Surrogate-model predictions

ZrN(100) on Ge(110)
functional: ML-r2SCAN+rVV10
remark: this method failed a lab check: work of separation
W_sep: 1.9 J m⁻²

Pt(110) on ZrPtGe(100)
functional: ML-r2SCAN+rVV10
W_sep: 6.14 J m⁻²

Co2FeAl(100) on YB4(110)
functional: ML-r2SCAN+rVV10
W_sep: 4.01 J m⁻²

6H SiC(0001)B on CaTe(100)
functional: ML-r2SCAN+rVV10
W_sep: 1.16 J m⁻²

ZrW2(100) on LiTl(100)
functional: ML-r2SCAN+rVV10
W_sep: 2.73 J m⁻²

P-3m1 ZrS2(0001) on R-3m GaGeTe(0001)
functional: ML-r2SCAN+rVV10
W_sep: 0.26 J m⁻²

Fe(110) on TaB(010)
functional: ML-r2SCAN+rVV10
W_sep: 5.84 J m⁻²

Pm-3m BaNbO3(100) on Fm-3m Ni(100)
functional: ML-r2SCAN+rVV10
W_sep: 2.9 J m⁻²